These calculated values have been blurred a little, so none is exact.

The approximate r2SCAN with HSE06 band edges value of the hole barrier for a film of Ni2Si on Si(100), with H segregation (remark: this method failed its lab check) is about 0.90 eV.
Within the approximate HSE06 hybrid DFT approximation, the transition level above valence band (0/-2) for the vacancy-silicon pair (v_As–Si_As) in cubic GaAs takes the value 1.6 eV.
Here the activation energy of diffusion for vacancy-assisted diffusion of substitutional tungsten on cobalt sites in hcp Co is given by approximate r2SCAN meta-GGA as about 2.4 eV.
What does approximate HSE06 hybrid DFT give for the transition level above valence band (+1/0) of B on C's site next to S on C's site in C (Fd-3m)? about 3.54 eV.
Based on approximate r2SCAN meta-GGA, the solute-vacancy binding energy (positive if they attract) for Mg migration by the vacancy mechanism in W (Im-3m, bcc, on W's site, paired with a vacancy of W) is estimated at about 0.2 eV.
The approximate HSE06 hybrid DFT binding energy (positive if they attract) (between neutral defects) for the germanium-fluorine pair (Ge_Y–F_O) in cubic Y2O3 (Ia-3) is about 3.15 eV.
The approximate HSE06 hybrid DFT data give the segregation energy (from the interior of In0.5Ga0.5P) for the Bi-on-P substitutional defect at the interface of In0.5Al0.5P on (001)-oriented In0.5Ga0.5P (1.55 x 10^14 cm^-2) as 0.03 eV.
With the approximate r2SCAN meta-GGA functional, the transition level above valence band (0/-1) for the hydrogen-tungsten pair (H_i–W_Mo) in 2H-MoS2 (P6_3/mmc) works out to about 0.2 eV.
For a system consisting of interstitial H next to interstitial N in wurtzite GaN (P63mc), the approximate r2SCAN meta-GGA binding energy (positive if they attract) (H_i(+1) + N_i(-1) → H_i–N_i(0)) is about 2.36 eV.
With the approximate r2SCAN+rVV10 functional, the work of separation for the RbAlF4(001) (P4/mbm)/Ca2V2O7(101) (P-1) interface works out to about 0.2 J/m².
When a ZrPtGe(001) (Pnma) contact on Cu2CdSiSe4(010) (Pmn2_1) (remark: this method failed a lab check: a barrier's change between two metals on one substrate) is treated with approximate r2SCAN+rVV10 with HSE06 band edges, the electron barrier is about 0.51 eV.
Question: For interstitial aluminum (Al_i) diffusion in rock-salt MgO (charge state +1), what is the migration barrier (in all three dimensions) in approximate r2SCAN meta-GGA? Answer: 1.68 eV.
